formula & symmetry & case & theory & remark & result \\
\hline
monolayer Bi2Te3 on Pb(100) & - & - & ML-r2SCAN+rVV10 with HSE06 band edges & this method failed a lab check & φBn -0.73 eV \\
Ag6 Hf1 Ti2(112) surface & Immm, orthorhombic & - & ML-r²SCAN & - & γ_surf 1.41 J m⁻² \\
SnTl/HfO₂ interface & - & - & ML-r²SCAN & a learned potential made the glass; this method failed a lab check & metal gate effective work function 4.04 eV \\
amorphous (WO₃)₀.₇₆₅(Nb₂O₅)₀.₁₉₈(Ta₂O₅)₀.₀₃₇ & - & - & ML-r²SCAN & a learned potential made the glass & εs 14.0 \\
C2 La1 Ru2(011) surface & Fddd, orthorhombic & - & ML-RPBE & - & E_ads(H) from RPBE -0.54 eV \\
Cd3 Li3 Ni1 O14 P3 & P1, triclinic & - & ML-r2SCAN+rVV10 & - & bulk modulus 81 GPa \\
Be8 Co2 Mg1 Si1(101̄1) surface & R3m, rhombohedral & - & ML-r²SCAN & - & γ_surf 2.16 J m⁻² \\
amorphous (Nb₂O₅)₀.₅₅(HfO₂)₀.₄₅ & - & - & ML-r2SCAN+rVV10 & a learned potential made the glass & E 83 GPa \\
BaCaH2F2 & Pna21 & H vacancy & ML-HSE06 & further charges may be stable & trap level Et − Ev (0/+1) 3.37 eV \\
C₁₂H₂₁F₂PuO₃Te & P2₁, monoclinic & - & ML-r2SCAN+rVV10 & - & electron band mass 39 mₑ \\
N5 Nb1 W1 Zr1 & C2/m, monoclinic & vacancy-mediated N self-diffusion, ion charge: -3, path: the easiest & ML-HSE06 on a learned potential's paths & - & activation energy for migration 1.33 eV \\
TiFe2Ga on GaN(0001) & - & - & ML-r2SCAN with HSE06 band edges & this method failed a lab check & φBn 0.71 eV \\